Estimated by a model fitted to DFT

1. iron(111)/hexagonal cadmium sulfide (10-10) interface: ML-estimated r2SCAN+rVV10 (remark: this method failed a lab check: work of separation) work of interfacial separation 1.7 J/m²
2. MgSe2(110)/CdZnTe2(112) [zincblende (110)] interface: ML-estimated r2SCAN+rVV10 work of interfacial separation 0.79 J/m²
3. nickel diantimonide (101)/Ta3B2(100) interface: ML-estimated r2SCAN+rVV10 work of interfacial separation 3.24 J/m²
4. Ga2AsP(100) [zincblende (110)]/tungsten disulfide (0001) interface: ML-estimated r2SCAN+rVV10 work of interfacial separation 0.26 J/m²